- MnTiO4 in No. 13: ML-r2SCAN+U second-order elastic constant C66 127.5 GPa
- Dy2Ni3B6 in No. 73: ML-DFT (r2SCAN) second-order elastic constant C66 147.7 GPa
- BaAg2SnS4 in No. 40: ML-r2SCAN+rVV10 second-order elastic constant C66 16.2 GPa
- C12H14CuF4O4 in No. 43: ML-r2SCAN+rVV10 second-order elastic constant C66 6.9 GPa
- Ca2Pd2Ga in No. 71: ML-DFT (r2SCAN) second-order elastic constant C66 43.4 GPa
- KNaLi2Cd2Te4 in Cm: ML-r2SCAN+rVV10 second-order elastic constant C66 10.3 GPa
- MgMn2Al5Fe3CuAg in No. 99: ML-DFT (r2SCAN) second-order elastic constant C66 79.4 GPa
- NbSbF2 in No. 12: ML-r2SCAN+U+rVV10 second-order elastic constant C66 12.6 GPa
- Ba2HoTaO6 in C2/m: ML-DFT (r2SCAN) second-order elastic constant C66 55.4 GPa
- As12O29 in No. 12: ML-DFT (r2SCAN) second-order elastic constant C66 61.8 GPa
- ScPd2 in No. 74: ML-DFT (r2SCAN) second-order elastic constant C66 56.0 GPa
- SnNiIrGa in No. 119: ML-DFT (r2SCAN) second-order elastic constant C66 83.3 GPa
- Sc3Al4As4 in Immm: ML-DFT (r2SCAN) second-order elastic constant C66 52.6 GPa
- Sc5Ti6MoPt4Rh6 in I4/mmm: ML-DFT (r2SCAN) second-order elastic constant C66 69.2 GPa
- C10H12N2O5S in No. 4: ML-r2SCAN+rVV10 second-order elastic constant C66 7.1 GPa
- Sr3RuCu2 in P4/mmm: ML-DFT (r2SCAN) second-order elastic constant C66 17.5 GPa
- SrAu2Bi4 in Cmmm: ML-r2SCAN+rVV10 second-order elastic constant C66 13.0 GPa
- Al2TeS4 in No. 87: ML-r2SCAN+rVV10 second-order elastic constant C66 21.4 GPa
- SbPS3 in No. 2: ML-DFT (r2SCAN) second-order elastic constant C66 9.0 GPa
- Hf5Tl2CrSn2 in No. 83: ML-DFT (r2SCAN) second-order elastic constant C66 49.1 GPa
- ordered Sn2.5Ge2.5Se6O4 in No. 112: ML-r2SCAN+rVV10 second-order elastic constant C66 17.2 GPa
- Ba5Au4 in P21/c: ML-DFT (r2SCAN) second-order elastic constant C66 11.4 GPa
- Zr6Nb15Rh4Se8 in No. 2: ML-DFT (r2SCAN) second-order elastic constant C66 68.5 GPa
- Ca2TaMn3Ga4 in No. 115: ML-DFT (r2SCAN) second-order elastic constant C66 54.1 GPa